Compound; Space group; Method; Ratio of absorption cross-section to particle volume for a small sphere suspended in water at wavelengths of 700 to 1350 nm [μm²/μm³]
Mg8IrPd2; C2/m; ML-r2SCAN; 3.87
MgAg3Zn2; Cmcm; ML-r2SCAN; 2.58